Estimates for ideal, clean interfaces

CoSn2(101)/TiGa3(101) junction by surrogate r2SCAN+rVV10 → W_sep 2.04 J m⁻²